Estimated by a model fitted to DFT

Q: What does ML-HSE06 give for a defect pair of barium replacing zirconium and lithium replacing zirconium in monoclinic zirconium dioxide?
A: The E_bind (> 0 is attractive) for (Ba_Zr–Li_Zr) (q = -5) formed from Ba_Zr (q = -2) + Li_Zr (q = -3) is -0.46 eV.

Task: estimate the estimated HSE06 result for a defect pair of arsenic replacing molybdenum and indium replacing molybdenum in 2H-molybdenum disulphide (space group No. 194).
Answer: E_bind (> 0 is attractive) for (As_Mo–In_Mo) (q = 0) formed from As_Mo (q = +1) + In_Mo (q = -1) 0.58 eV

Task: estimate the ML-estimated HSE06 result for B on Al's site next to interstitial N in α-Al2O3 (space group R-3c).
Answer: E_bind (> 0 is attractive) for neutral pair from neutral constituents 1.12 eV

Task: estimate the estimated HSE06 result for a defect pair of silicon replacing calcium and the calcium vacancy in fluorite calcium fluoride.
Answer: E_bind (> 0 is attractive) for neutral pair from neutral constituents 11.43 eV

Task: estimate the ML-estimated HSE06 result for a defect pair of lanthanum replacing hafnium and the hafnium vacancy in ferroelectric orthorhombic hafnia.
Answer: E_bind (> 0 is attractive) for (La_Hf–V_Hf) (q = -1) formed from La_Hf (q = -1) + V_Hf (q = 0) 0.91 eV

Q: What does ML-predicted HSE06 give for a defect pair of oxygen replacing arsenic and tin replacing gallium in CuAu-type InGaAs₂ (compositionally ordered alloy)?
A: The E_bind (> 0 is attractive) for (O_As–Sn_Ga) (q = +1) formed from O_As (q = +1) + Sn_Ga (q = +1) + e⁻ is 0.06 eV.

Task: estimate the ML-HSE06 result for a defect pair of indium replacing scandium and silicon replacing scandium in cubic scandia.
Answer: E_bind (> 0 is attractive) for neutral pair from neutral constituents 0.22 eV

Q: What does ML-estimated HSE06 give for Be on Ga's site next to Ti on In's site in InGaZnO4 (space group P2/m) (an ordered alloy)?
A: The E_bind (> 0 is attractive) for (Be_Ga–Ti_In) (q = +1) formed from Be_Ga (q = 0) + Ti_In (q = +1) is 0.04 eV.

Task: estimate the ML-predicted HSE06 result for a defect pair of an iron interstitial and a hydrogen interstitial in gallium nitride.
Answer: E_bind (> 0 is attractive) for n-type limit, EF = Ec 0.89 eV

Q: What does surrogate HSE06 give for a defect pair of phosphorus replacing oxygen and sulfur replacing oxygen in alpha-tin monoxide (space group No. 129)?
A: The E_bind (> 0 is attractive) for (P_O–S_O) (q = +2) formed from P_O (q = -1) + S_O (q = 0) + 3 h⁺ is 0.74 eV.

Task: estimate the surrogate HSE06 result for Mg on Hf's site next to Zn on Zr's site in HfZrO4 (space group Pc) (an ordered alloy).
Answer: E_bind (> 0 is attractive) for (Mg_Hf–Zn_Zr) (q = -2) formed from Mg_Hf (q = -1) + Zn_Zr (q = -1) 0.83 eV

Q: What does ML-predicted HSE06 give for a defect pair of carbon replacing sulfur and lanthanum replacing tungsten in 2H-tungsten disulfide?
A: The E_bind (> 0 is attractive) for (C_S–La_W) (q = 0) formed from C_S (q = 0) + La_W (q = 0) is 1.18 eV.

Task: estimate the surrogate HSE06 result for a vacancy of N next to interstitial C in wurtzite AlN (space group P63mc).
Answer: E_bind (> 0 is attractive) for (V_N–Cᵢ) (q = 0) formed from V_N (q = +1) + Cᵢ (q = -1) 3.09 eV

Task: estimate the ML-predicted HSE06 result for a defect pair of tin replacing gallium and tungsten replacing gallium in gallium arsenide.
Answer: E_bind (> 0 is attractive) for (Sn_Ga–W_Ga) (q = 0) formed from Sn_Ga (q = +1) + W_Ga (q = -1) 0.31 eV

Q: What does estimated HSE06 give for a defect pair of beryllium replacing gallium and a manganese interstitial in gallium antimonide?
A: The E_bind (> 0 is attractive) for neutral pair from neutral constituents is 0.94 eV.

Q: What does ML-predicted HSE06 give for a defect pair of antisite arsenic on the boron sublattice and a cobalt interstitial in cubic boron arsenide?
A: The E_bind (> 0 is attractive) for neutral pair from neutral constituents is 0.62 eV.